Learned estimates of DFT results for real and hypothetical materials (not calculations)

| Formula | Symmetry | Functional | Density [g/cm³] |
|---|---|---|---|
| Sb2Pd | I4/mmm | ML-DFT-r2SCAN | 8.20 |